Estimates, from a fitted model

For each compound: ML-estimated bandgap [eV]; ML-estimated shear modulus [GPa]; ML-estimated enthalpy of formation [eV/atom]; ML-estimated temperature of fusion [kelvin]; ML-estimated room-temperature thermal conductivity [W/(m K)]
KPrGeS4 = 3.2 14.6 -1.5 1284 1.16
KY0.94Bi0.06S2 = 3.5 29.3 -2.1 1792 3.05
Ni0.74Cu0.26Fe2O4 = 1.9 61 -1.6 1636 6.4
Ce2Ag3Ir3O14 = 0.51 34.8 -1.4 1250 2.17
ZnIN = 3.1 12.7 -0.14 750 2.54
diyttrium tritelluride (Y2Te3) = 1.1 22.4 -1.6 1798 1.69
HoIn0.03Fe0.97O3 = 2.1 85 -2.9 2028 4.64
CaLaTeO = 2.0 30.2 -2.6 1954 5.6
Rb0.03Cu1.97VHO5 = 2.3 32.9 -1.5 1096 2.06
Pbcm La5Y2S9Cl3 = 2.9 31.6 -2.5 1698 1.15
Sr2Y0.58La0.42NbO6 = 4.1 66 -3.4 2443 1.69
CoBiSO = 0.8 36.6 -0.77 1231 4.25
Bi1.92Fe0.08TeO2 = 0.60 30.8 -1.0 1085 1.15
Mg3Bi1.97Te0.03 = 0.20 13.5 -0.33 1048 1.23
Eu(BiO2)2 = 1.7 23.6 -2.0 1284 1.56
Ba3P3IO10 = 5.8 26.8 -3.0 1522 1.67
BeCr2S4 = 1.5 51 -1.0 1738 4.92
Li2O0.9S0.1 = 5.9 59 -2.0 1561 9.7
Ti0.93Ta0.07S2 = 0.67 28.3 -1.4 1468 4.50
KNaTeO3 = 4.0 17.3 -1.7 929 1.23
SbCuPbS0.76Se2.24 = 0.9 16.7 -0.35 823 0.51
I4/mcm Tl0.2In0.8Sn0.8Se2 = 1.2 16.9 -0.51 913 0.53
Sr2CrCuO6 = 1.2 39.1 -2.3 1450 2.08
NaPr(S2O5)2 = 4.5 16.3 -1.9 763 1.41
AuAsSe0.02S0.98 = 1.1 16.4 -0.07 802 1.42
BeSiAs2 = 1.7 60 -0.29 1697 63
Sr2SmInSe5 = 2.3 23.4 -1.8 1467 0.75
P21 Ba2Sb1.56Bi0.44Se5 = 1.1 18.1 -1.2 1159 0.421
Ti0.8C0.2ZnO3 = 3.5 57 -2.5 1426 2.04
GaBi(AsSe3)2 = 1.2 14.9 -0.33 820 0.57
Sc0.81Al0.19N = 1.7 159 -2.0 2672 8.3
Cs2Pt0.4Hf0.6I6 = 1.7 6.2 -1.2 891 0.355